rhombohedral Cd₄MgO₅ (R3̄m, no. 166) was studied in ML-r²SCAN, where its modulus of rigidity equals 59 GPa.
Within ML-r²SCAN, rhombohedral CaZn₃Hg₉Ge₂Rh₁₈ (R3m, no. 160) is found to have a modulus of rigidity of 47.1 GPa.